Formula & Symmetry & Case & Functional & Remark & Result \\
\hline
CsHO & No. 62 & point defect Br$_\text{O}$ & ML-r2SCAN with HSE06 band edges & further charges may be stable & (0/-1) acceptor level above the valence band 4.32 eV \\
BrGdO$_4$Se & No. 14 & at T = 300 K & ML-DFT (r2SCAN) & - & lattice contribution to thermal conductivity in the isotopically pure limit 0.91 W/(m K) \\